Within ML-r²SCAN+U, triclinic RbLuNiSnW2O11 (P-1) (remark: without LO-TO splitting) is found to have a top optical phonon of 893 cm⁻¹.